Task: estimate the ML-r2SCAN+rVV10 result for tetragonal CuAu (101)/orthorhombic Si2CN4 (100) (remark: this method failed a lab check).
Answer: work of separation W_sep 1.13 J m-2